Estimates, from a fitted model

# ML-estimated linear thermal expansion coefficient [10⁻⁶ K⁻¹]; ML-estimated formation enthalpy [eV per atom]; ML-estimated highest phonon frequency [cm^-1]; ML-estimated shear modulus [GPa]; ML-estimated bulk modulus [GPa]
TiC₀.₁₆N₀.₈₄ is 9, -1.68, 643, 190, 293
Sr₆CoSiC₄ is 13, -0.24, 874, 23, 50.0
Cd₂PHO₅ is 9, -1.86, 2472, 30, 79
CHf4N4 is 5.9, -1.73, 709, 160, 250
PFe(CuO₃)₂ (No. 99) is 8, -1.66, 1131, 41, 76
Eu₂Co is 24, -0.06, 169, 11, 21.7
WBr4O is 28, -0.96, 731, 9, 15.8
TiCeF₆ is 7.6, -3.95, 590, 26, 49.7